Task: estimate the ML-r2SCAN+rVV10 result for Pb₄Ni₃ (R3̄c).
Answer: B_0 81 GPa

Q: What does ML-r2SCAN+rVV10 give for Ba2Y2GeTe4I (Imm2)?
A: The B_0 is 36.1 GPa.

Q: What does ML-hybrid DFT (HSE06) give for Mo₂UO₈ (Pban)?
A: The predicted band gap is 1.29 eV.

Task: estimate the ML-DFT (r2SCAN) result for K₂Pb(OH)₆ (potassium hexahydroxoplumbate(IV)) (P3̄m1) (remark: without LO-TO splitting).
Answer: highest optical phonon frequency at Γ 3775 cm-1

Task: estimate the ML-r2SCAN+D4 result for AmFrSe₂ (R3̄m).
Answer: elastic shear modulus 17.9 GPa

Task: estimate the ML-DFT (r2SCAN) result for a dilute Al solute in Cu (Fm-3m).
Answer: solution energy relative to the elemental solute -0.76 eV

Task: estimate the ML-HSE06 with spin-orbit coupling where it matters, averaged at 300 K result for Mg₆Cd₄Ge₃Si₇N₂₀ (Pm) (carriers: holes).
Answer: direction-averaged hole mass from HSE06 1.62 m0

Q: What does ML-r2SCAN+rVV10 give for Ir(111)/Sn-terminated 211 MAX-type Ti₂SnC(0001) (remark: this method failed a lab check)?
A: The separation work is 3.39 J m⁻².